# Neural-network predictions for possibly hypothetical materials

With ML-r²SCAN+rVV10, we obtain for the interface between Au(111) and Ti-terminated 211 MAX-structured Ti$_2$AlN(0001) (remark: this method failed a lab check) a separation work of 4.5 J m⁻².
With ML-r²SCAN+rVV10, we obtain for the interface between K(110) and anti-CdI2-structured Nb$_2$C(01$\bar{1}$2) (remark: this method failed a lab check) a separation work of 0.9 J m⁻².
Calculations on the interface between CuPd(110) and ZrO2-terminated cubic perovskite-structured BaZrO$_3$(001) with ML-r²SCAN+rVV10 (remark: this method failed a lab check) yield a separation work of 1.3 J m⁻².
Calculations on the interface between CuAu(101) and spinel-structured MgAl$_2$O$_4$(001) with ML-r²SCAN+rVV10 (remark: this method failed a lab check) yield a separation work of 0.7 J m⁻².
Calculations on the interface between RuAl(110) and C40-structured TaSi$_2$(11$\bar{2}$1) with ML-r²SCAN+rVV10 (remark: this method failed a lab check) yield a separation work of 4.2 J m⁻².
Calculations on the interface between Fe(110) and Sn-terminated orthorhombic perovskite-structured CaSnO$_3$(010) with ML-r²SCAN+rVV10 (remark: this method failed a lab check) yield a separation work of 2.6 J m⁻².
With ML-r²SCAN+rVV10, we obtain for the interface between Ti(0001) and Hf-terminated aluminium diboride-structured HfB$_2$(0001) (remark: this method failed a lab check) a separation work of 4.5 J m⁻².
With ML-r²SCAN+rVV10, we obtain for the interface between Mo(110) and ThH2-structured Pt$_2$Si(101) (remark: this method failed a lab check) a separation work of 3.8 J m⁻².
Calculations on the interface between CuZn(110) and lithium niobate-structured LiNbO$_3$(11$\bar{2}$0) with ML-r²SCAN+rVV10 (remark: this method failed a lab check) yield a separation work of 0.8 J m⁻².
With ML-r²SCAN+rVV10, we obtain for Pd(001) on Ti2N(101) (anti-rutile structure) (remark: this method failed a lab check) a separation work of 4.2 J m⁻².
With ML-r²SCAN+rVV10, we obtain for the interface between Zr(0001) and B-type pentoxide-structured Ta$_2$O$_5$(100) (remark: this method failed a lab check) a separation work of 3.0 J m⁻².
Calculations on the interface between Nb(110) and molybdenum disilicide-structured WSi$_2$(110) with ML-r²SCAN+rVV10 (remark: this method failed a lab check) yield a separation work of 4.7 J m⁻².
With ML-r²SCAN+rVV10, we obtain for the interface between CuPd(110) and monoclinic tungsten trioxide-structured WO$_3$(010) (remark: this method failed a lab check) a separation work of 0.7 J m⁻².
With ML-r²SCAN+rVV10, we obtain for Pb(111) on Li2O(111) (antifluorite structure) (remark: this method failed a lab check) a separation work of 0.4 J m⁻².
Calculations on the interface between Ba(110) and molybdenum disilicide-structured MoSi$_2$(001) with ML-r²SCAN+rVV10 (remark: this method failed a lab check) yield a separation work of 2.1 J m⁻².
Calculations on the interface between W(110) and β-NaFeO2-structured LiGaO$_2$(100) with ML-r²SCAN+rVV10 (remark: this method failed a lab check) yield a separation work of 2.6 J m⁻².
With ML-r²SCAN+rVV10, we obtain for the interface between Al(111) and α-MoB-structured WB(112) (remark: this method failed a lab check) a separation work of 2.9 J m⁻².
With ML-r²SCAN+rVV10, we obtain for AgMg(110) on SiO2(110) (rutile structure) (remark: this method failed a lab check) a separation work of 1.3 J m⁻².
With ML-r²SCAN+rVV10, we obtain for Fe(110) on B-ended AlB2(0001) (aluminium diboride structure) (remark: this method failed a lab check) a separation work of 4.6 J m⁻².
With ML-r²SCAN+rVV10, we obtain for Au(001) on AlN(11−20) (wurtzite structure) (remark: this method failed a lab check) a separation work of 1.5 J m⁻².
Calculations on the interface between Co(0001) and MnP-structured PdSi(011) with ML-r²SCAN+rVV10 (remark: this method failed a lab check) yield a separation work of 3.3 J m⁻².
Calculations on the interface between TiN(001) and orthorhombic perovskite-structured CaZrO$_3$(001) with ML-r²SCAN+rVV10 (remark: this method failed a lab check) yield a separation work of 1.4 J m⁻².
Calculations on the interface between Li(110) and B-terminated rhombohedral MoB2-structured MoB$_2$(0001) with ML-r²SCAN+rVV10 (remark: this method failed a lab check) yield a separation work of 3.2 J m⁻².
With ML-r²SCAN+rVV10, we obtain for Cd(0001) on TiSi-ended Ti5Si3(10−11) (Mn5Si3 structure) (remark: this method failed a lab check) a separation work of 1.9 J m⁻².